Within ML-r²SCAN shifted to the HSE06 gap, K3Ca2VO6 (space group #70) is found to have a birefringence at 589 nm of 0.050. Rb4H2BrCl (space group #10) was studied in ML-r²SCAN+rVV10 shifted to the HSE06 gap, where its birefringence at 589 nm equals 0.0052. Within ML-r²SCAN+rVV10 shifted to the HSE06 gap, Cs5Y5Te6O4 (space group P-1) is found to have a birefringence at 589 nm of 0.213. Within ML-r²SCAN+rVV10 shifted to the HSE06 gap, SnH2F4 (space group Cc) is found to have a birefringence at 589 nm of 0.067. GaAg4Sb3F16 (space group #109) was studied in ML-r²SCAN shifted to the HSE06 gap, where its birefringence at 589 nm equals 0.039. Within ML-r²SCAN shifted to the HSE06 gap, Cs2K2Li2Mo2S2O13 (space group P21) is found to have a birefringence at 589 nm of 0.027. FrInSe2 (space group #15) was studied in ML-r²SCAN+rVV10 shifted to the HSE06 gap, where its birefringence at 589 nm equals 0.100. Ho2SiO4S (space group #5) was studied in ML-r²SCAN shifted to the HSE06 gap, where its birefringence at 589 nm equals 0.043. Mg5Nb4O15 (space group P-3m1) was studied in ML-r²SCAN shifted to the HSE06 gap, where its birefringence at 589 nm equals 0.085. B4H10CuN2O4 (space group C2/c) was studied in ML-r²SCAN+rVV10 shifted to the HSE06 gap, where its birefringence at 589 nm equals 0.100. Within ML-r²SCAN+U shifted to the HSE06 gap, Mg4Zn3CuGe4O16 (space group #1) is found to have a birefringence at 589 nm of 0.052. CuMgBi2Ga2O8 (space group #6) was studied in ML-r²SCAN shifted to the HSE06 gap, where its birefringence at 589 nm equals 0.141. La2V2O7 (space group #1) was studied in ML-r²SCAN+U shifted to the HSE06 gap, where its birefringence at 589 nm equals 0.60. Within ML-r²SCAN shifted to the HSE06 gap, potassium metavanadate (space group #13) is found to have a birefringence at 589 nm of 0.162. Within ML-r²SCAN+U shifted to the HSE06 gap, MgMnInO4 (space group P4122) is found to have a birefringence at 589 nm of 0.103. ZnCoSiO4 (space group Imma) was studied in ML-r²SCAN+U shifted to the HSE06 gap, where its birefringence at 589 nm equals 0.027.